Estimates for ideal, clean interfaces

| compound | method | remark | interface separation energy [J/m2] |
|---|---|---|---|
| Ti3AlC2(0001) on a CdCl2(0001) substrate | ML-predicted r²SCAN+rVV10 | this method failed a lab check: work of separation | 2.09 |
| Nb2GaC(0001) on a Li2S(111) substrate | ML-predicted r²SCAN+rVV10 | this method failed a lab check: work of separation | 1.1 |
| TaN(11-20) (P-6m2) on an AgInTe2(110) substrate | ML-predicted r²SCAN+rVV10 | this method failed a lab check: work of separation | 1.87 |
| AlF3(01-12) on a trigonal SiO2(10-11) substrate | ML-predicted r²SCAN+rVV10 | - | 1.45 |
| NbIr(101) on a NiAl(110) substrate | ML-predicted r²SCAN+rVV10 | - | 3.92 |
| FeRh(110) on a NaBr(100) substrate | ML-predicted r²SCAN+rVV10 | this method failed a lab check: work of separation | 0.7 |
| Pnma Pt2Ge3(100) on F-43m CdTe(111)B | ML-predicted r²SCAN+rVV10 | this method failed a lab check: work of separation | 1.23 |
| TaC(100) on an OsAs2(010) substrate | ML-predicted r²SCAN+rVV10 | this method failed a lab check: work of separation | 1.45 |
| LaZn5(0001) on a MnPt(110) substrate | ML-predicted r²SCAN+rVV10 | - | 3.19 |
| ZnSe(110) on a Ge(111) substrate | ML-predicted r²SCAN+rVV10 | - | 0.87 |
| ScPt(111) on a ScF3(110) substrate | ML-predicted r²SCAN+rVV10 | this method failed a lab check: work of separation | 1.1 |
| ZrS2(0001) on a Ca4P2O(001) substrate | ML-predicted r²SCAN+rVV10 | - | 0.6 |